Estimates for ideal, clean interfaces

formula  functional  work of separation [J/m²]
LaZn (110) on a Ti2N (210) substrate  surrogate r2SCAN+rVV10  2.4
P63/mmc Re(0001) on P42/mnm RuO2(100)  surrogate r2SCAN+rVV10  3.4
YH2 (111) on a V3Si (100) substrate  surrogate r2SCAN+rVV10  2.4
Sn (100) on a Mo2GaC (0001) substrate  surrogate r2SCAN+rVV10  3.4